{"compound": "tetragonal Cu2ZnGeS4", "space_group": "I-4", "system": "Sb_{Ge} center", "method": "ML-HSE06", "remark": "further charges may be stable", "transition level above valence band (+1/0) [eV]": 0.9}
{"compound": "monoclinic MgBeBSe2S", "space_group": "P2", "system": "calculated at 300 K", "method": "ML-r2SCAN", "isotopically pure lattice thermal conductivity [W/(m K)]": 11}
{"compound": "hexagonal Zr3Ti2SnB8", "space_group": "P-6m2", "method": "ML-r2SCAN", "shear modulus [GPa]": 172}
{"compound": "orthorhombic Ba2In2Si3O10S", "space_group": "Pca21", "system": "(010) slab, from the bulk band edges", "method": "ML-r2SCAN+U", "ionization energy [eV]": 6.1}
{"compound": "monoclinic Cs2RuO2F4", "space_group": "C2/m", "system": "(10-1) slab", "method": "ML-r2SCAN+rVV10", "surface energy [J/m²]": 0.2}
{"compound": "a-Ga0.12Ge0.11Sb0.38Te0.39", "method": "ML-HSE06", "remark": "a learned potential made the glass", "estimated gap without tail states [eV]": 1.3}
{"compound": "BeN2O6(100) [P42/mnm] covered by Bi(01-12)", "method": "ML-r2SCAN+rVV10 with HSE06 band edges", "remark": "this method failed a lab check", "electron barrier [eV]": 0.5}
{"compound": "Tl2AlBO4", "space_group": "F-43m", "method": "ML-r2SCAN", "bulk modulus [GPa]": 70}
{"compound": "orthorhombic Zn5Pb4O9", "space_group": "Cmc21", "method": "ML-r2SCAN", "shear modulus [GPa]": 21}
{"compound": "Na3Mg2US6", "space_group": "C2/m", "system": "(001) surface", "method": "an ML model of the study of adsorption in HSE06 (starting from r2SCAN+rVV10's structures)", "adsorption energy of CO by HSE06 [eV]": -0.2}
{"compound": "Ba(110) on top of Ti-terminated 211 MAX-structured Ti2SC(0001)", "method": "ML-r2SCAN+rVV10", "remark": "this method failed a lab check", "work of separation [J/m²]": 1.9}
{"compound": "Al alloyed with O (T = 900 K)", "method": "ML-r2SCAN", "free energy of segregation to grain boundaries [eV]": -0.3}
{"compound": "cubic ReIn26As26Se", "space_group": "F-43m", "system": "(311) slab", "method": "ML-r2SCAN+rVV10", "surface energy [J/m²]": 0.8}
{"compound": "cubic Hf3ScTa2Zn4Ru", "space_group": "F-43m", "method": "ML-r2SCAN", "plasma frequency [eV]": 2.3}
{"compound": "La3MoO6", "space_group": "P21/m", "method": "ML-r2SCAN", "estimated band gap [eV]": 1.2}
{"compound": "triclinic Li2Ca6Si2Se3S3", "space_group": "P-1", "method": "ML-r2SCAN", "electronic permittivity": 5.8}